Tm₂O₂S in P3̄m1 | ML-r2SCAN | hole-polaron mass m_pol 2.1 mₑ
Na₂PdP₂Se₇ in Imma | ML-r2SCAN | highest polar LO phonon frequency 488 cm^-1
VO(PO4) in P4/n, Fe on V's site | ML-r2SCAN+rVV10 with HSE06 band edges (remark: further charges may be stable) | transition level ε(1+/0) measured down from the CBM 2.7 eV
Ag6Cu5S in Immm | ML-r2SCAN | luminous transmittance of a 10 nm thick film 32 %